Surrogate-model predictions for materials that may not exist.

[ML-r2SCAN] Sn2Al5MoSc2 (P4/mbm, #127): resistivity times mean free path = 28.6 ×10⁻¹⁶ Ω m²
[ML-r2SCAN] Ba10Cu5O17 (P-1): resistivity times mean free path along best axis = 49.3 ×10⁻¹⁶ Ω m²
[ML-r2SCAN+rVV10 and r2SCAN] MgZnTe2 (P3m1): elastic constant (C44) = 13.7 GPa
[ML-r2SCAN] AlRuCrTi (F-43m, #216): distance to the next conduction band of its spin = 0.08 eV
[ML-r2SCAN+rVV10 shifted to the HSE06 gap] AgCuAl2Te4 (I-4): onset of direct absorption at 1 per μm = 2.19 eV
[ML-r2SCAN+rVV10] P-3m1 NiTe2(0001) on Cmce LaOS(201): shortest distance across = 2.85 Å
[ML-r2SCAN] Fe2CoB2 (Immm): resistivity times mean free path = 9.0 ×10⁻¹⁶ Ω m²
[ML-r2SCAN+U] Ca3Ni4MnS8O32 (C2/m, #12): distance to the next valence band of its spin = 0.084 eV
[ML-r2SCAN+rVV10] Dy2LaK3Se6 (P-1, #2), at 300 K: lattice thermal conductivity = 2.21 W/(m K)
[ML-r2SCAN] ZnScCa (P4/nmm, #129): absorption of a small sphere in water (400 to 700 nm) = 27.8 μm²/μm³
[ML-r2SCAN] K2HF (R-3m, #166): r2SCAN gap without the coupling = 4.41 eV
[ML-r2SCAN] Co2Fe9Sb (P4/mmm): elastic constant (C66) = 98.2 GPa
[ML-r2SCAN] Nb2FeMnCo2 (P-4m2, #115): elastic constant (C13) = 125 GPa
[ML-r2SCAN] Zn2Ta4MgBaO14 (P21/c, #14): Young's modulus = 183 GPa
[ML-r2SCAN+rVV10] Nb2SiTe4 (P2/m, #10): elastic constant (C12) = 27 GPa
[ML-r2SCAN] GaCa5 (P4/mmm, #123): resistivity times mean free path along worst axis = 23.6 ×10⁻¹⁶ Ω m²